Neural-network predictions (not first-principles results):

a-Y0.56Si0.44OxNy (N/(N+O) = 0.36) by an ML model of a learned potential -> density 4.31 g/cm³
a-Sc0.53La0.32Al0.15OxNy (N/(N+O) = 0.31) by an ML model of a learned potential -> density 4.69 g/cm³
amorphous As20Ge25Ga10S45 by an ML model of a learned potential -> density 3.65 g/cm³
amorphous Ta55Ga45 oxide by an ML model of a learned potential -> density 5.72 g/cm³